Estimates, from a fitted model

# ML-estimated band gap [eV]; ML-estimated temperature of fusion [K]; ML-estimated total thermal conductivity [W/(m K)]; ML-estimated formation enthalpy [eV/atom]; ML-estimated mean atomic volume [Å³]
YBrO 5.8, 1657, 3.88, -3.3, 20.2
CuGeTe2 0.63, 803, 3.81, -0.13, 27.2
Co3Ta2O8 2.8, 1867, 2.86, -2.2, 11.05
SbTeBr 1.4, 675, 1.04, -0.33, 31.8
Ho4B3C3S3O9 3.6, 1511, 3.18, -2.4, 14.78
SiS2O6 (P21/c) 6.8, 594, 5.0, -1.8, 13.46
Cu1.9Zn0.1O 2.4, 1359, 2.89, -0.61, 12.96
K0.1Rb0.9SnI3 1.6, 628, 0.318, -1.0, 42.7
CsSrH3 4.5, 979, 2.35, -0.48, 22.9
Ag0.1Ba0.9Se 2.8, 1688, 1.30, -2.1, 33.8
Sm2Mg3Tl2S7 2.5, 1452, 1.12, -1.6, 23.7
TaCuSe3 0.78, 1269, 1.55, -0.68, 22.1
BeIn2Te4 1.5, 1088, 2.10, -0.41, 31.4
Sr0.15Ba0.85CaMnRuO6 0.72, 1757, 2.28, -2.3, 12.10
Cs4GeO4 3.9, 1010, 0.66, -1.9, 24.4
GeSe0.95Te0.05 1.0, 844, 1.12, -0.27, 23.6